monoclinic Pt8TiY2 [C2/m]; ML-r²SCAN; formation energy -1.01 eV atom⁻¹